Calculated results with some random noise added

## corundum (Al2O3), 1NN complex of C substituting for Al with C at a site normally held by Al
approximate HSE06 results
remark: the host may rearrange around C_Al–C_Al(0); C_Al–C_Al(0) may not be converged
binding energy, neutral complex from neutral partners: 5.14 eV

## β-Ga2O3 [C2/m], first-neighbour pair formed by Ge at a site normally held by Ga and the Ge_Ga substitutional defect
approximate HSE06 results
pair binding energy at total charge +2: -0.24 eV

## monoclinic HfO2 [P21/c], C substituting for O directly beside a single Cu interstitial
approximate HSE06 results
remark: a level of C_O–Cu_i may be missing
binding energy for all-neutral constituents: 4.37 eV

## diamond cubic Si [Fd-3m], P_Si-O_i pair
approximate HSE06 results
binding energy (attraction positive) for P_Si(+1) + O_i(0) → P_Si–O_i(+1): 0 eV

## ZrSiO4 [I41/amd], fluorine on the oxygen site paired with the zirconium vacancy
approximate HSE06 results
remark: the host may rearrange around F_O(-1); v_Zr(-4) may not be converged
binding energy evaluated at the host's own trapped electron's level: 0.12 eV

## β-Si3N4, Hf on Si's site next to Si on N's site
approximate HSE06 results
binding energy of the pair in charge state -1: -0.43 eV

## monoclinic ZrO2, Sc-on-Zr substitution as a nearest neighbour of the C_O substitutional defect
approximate HSE06 results
complex binding energy for total charge -3: -0.69 eV

## cubic In2O3, W on In's site next to a vacancy of In
approximate HSE06 results
binding energy (positive if they attract) (W_In(+3) + v_In(-3) → W_In–v_In(0)): 3.85 eV

## tetragonal SrTiO3 [I4/mcm], single H interstitial in the first coordination shell of a single H interstitial
approximate HSE06 results
remark: sensitive to the host's soft mode; the perfect host can distort, which the reference lacks
binding energy (positive if they attract) (H_i(+1) + H_i(+1) → H_i–H_i(+2)): 0.43 eV

## 2H-AlN, nearest-neighbor pair of a Sc_Al substitution and Sc substituting for Al
approximate HSE06 results
binding energy of the pair in charge state -1: 0.66 eV

## zinc-blende GaAs, one Mg atom in place of a host Ga atom as a nearest neighbour of a vacancy left by a missing As atom
approximate HSE06 results
remark: v_As can rearrange into a lower defect
binding energy (positive if they attract) (between neutral defects): 1.81 eV

## 3C-SiC [F-43m], N_C-V_C complex
approximate HSE06 results
stabilization energy of the pair in N_C(+1) + v_C(+2) → N_C–v_C(+3): -0.83 eV

## quartz (SiO2) [P3221], first-neighbour pair formed by a vacancy on the O sublattice and S substituting for O
approximate HSE06 results
remark: S_O–v_O(-2) has rearranged away from the named sites; the host may rearrange around S_O–v_O(-2)
energy gain upon S_O(0) + v_O(-1) + e⁻ → S_O–v_O(-2): 0.93 eV

## rutile SnO2 [P42/mnm], vacancy of O next to interstitial H
approximate HSE06 results
remark: the atom fills the vacancy
binding energy for all-neutral constituents: 0.66 eV

## hafnon, HfSiO4, V_O vacancy beside a F atom occupying an O site
approximate HSE06 results
binding energy with the Fermi level at the valence band's top: 0.12 eV

## zinc-blende InP, Sn occupying one In site and Sn substituting for In side by side
approximate HSE06 results
binding energy of the neutral pair: -0.53 eV

## wurtzite GaN, complex of scandium substituting for gallium and a gallium atom at an interstitial site
approximate HSE06 results
remark: the host may rearrange around Sc_Ga–Ga_i(-1)
complex binding energy, Sc_Ga(0) + Ga_i(+1) + 2 e⁻ → Sc_Ga–Ga_i(-1): 0.85 eV

## HfZrO4 [Pc], tantalum substituting for hafnium paired with the oxygen vacancy, an ordered alloy
approximate HSE06 results
complex binding energy, Ta_Hf(-1) + v_O(-1) → Ta_Hf–v_O(-2): 1 eV

## wurtzite ZnO [P63mc], Cu-on-Zn substitution adjacent to Si at a site normally held by Zn
approximate HSE06 results
binding energy (positive if they attract) (Cu_Zn(0) + Si_Zn(+2) + e⁻ → Cu_Zn–Si_Zn(+1)): 0.6 eV